Estimated by a model fitted to DFT

formula  system  method  migration barrier [eV]
4H-silicon carbide  Re interstitial migration, charge state +3  estimated HSE06  2.99
tetragonal zirconia  Re interstitial migration, charge state +4  estimated HSE06  2.66